Estimated by a model fitted to DFT

[ML-estimated r2SCAN] tetragonal ZrO2, Pd on interstitial sites [+3]: energy barrier for diffusion (excluding formation) = 2.42 eV
[ML-estimated r2SCAN] ZnO (space group P63mc), Si migration by the interstitial mechanism, wurtzite, charge 0: energy barrier for diffusion (excluding formation) = 0.98 eV
[surrogate HSE06] AlAs (space group F-43m), Si in interstitial configuration carrying total charge +1, zinc-blende: activation energy for migration = 1.17 eV
[ML-estimated r2SCAN] TiO2, Co in interstitial configuration with charge +1, anatase: activation energy for migration = 0.77 eV
[surrogate r2SCAN] 4H-SiC, As_int in charge state +1: diffusion barrier = 2.45 eV
[ML-predicted r2SCAN] TiN, Sc_Ti + V_Ti complex, rock-salt: migration energy = 3.94 eV
[estimated HSE06] LiTaO3 (space group R3c), Br hopping via vacancies, rhombohedral, on O's site, paired with a vacancy of O, charge +3: migration barrier = 2.23 eV
[ML-predicted r2SCAN] β-Si3N4, +1 state of mobile interstitial Ta: migration enthalpy = 0.96 eV
[ML-r2SCAN] Al2O3, Ag interstitial, q = 0, corundum: migration barrier = 1.25 eV
[estimated r2SCAN] HfO2, interstitially diffusing Ru [0], polar orthorhombic: migration enthalpy = 1.88 eV
[surrogate HSE06] zinc-blende ZnSe, mobile interstitial P, q = +1: migration barrier = 0.74 eV
[estimated r2SCAN] cubic BN, interstitial Au in charge state 0: migration energy = 1.26 eV
[ML-estimated r2SCAN] hexagonal La2O3, Cu on interstitial sites with charge 0: migration barrier = 0.53 eV
[surrogate r2SCAN] SiO2, Fe_int with charge 0, α-quartz: energy barrier for diffusion (excluding formation) = 0.3 eV
[ML-r2SCAN] zinc-blende ZnTe, mobile interstitial Ru [+1]: hopping barrier for long-range diffusion = 0.73 eV
[estimated r2SCAN] orthorhombic NiSi, vacancy-mediated Co_Si (V_Si partner): migration barrier = 1.76 eV
[ML-r2SCAN] CaF2, Sr_Ca with a neighbouring V_Ca, q = -2, fluorite-type: kinetic barrier to long-range diffusion = 2.51 eV
[ML-HSE06] ZnS, mobile interstitial Zr in the +2 charge state, zinc-blende: migration enthalpy = 1.32 eV
[ML-r2SCAN] quartz-type GeO2, diffusing Ag interstitials carrying total charge +2: migration barrier = 0.25 eV
[ML-predicted r2SCAN] MgO (space group Fm-3m), Pd_int, q = +1, rock-salt: energy barrier for diffusion (excluding formation) = 0.57 eV
[ML-estimated r2SCAN] Cu2O (space group Pn-3m), Br(i) in the +1 charge state, cuprite: migration barrier = 0.46 eV
[surrogate r2SCAN] WSe2 (space group P63/mmc), Pd in interstitial configuration [+1], bulk 2H: kinetic barrier to long-range diffusion = 0.8 eV
[surrogate HSE06] Ge (space group Fd-3m), Se_Ge + V_Ge complex [-2], diamond-cubic: activation energy for migration = 1.33 eV
[surrogate r2SCAN] orthorhombic Si2N2O, Ta interstitial [0]: hopping barrier for long-range diffusion = 0.93 eV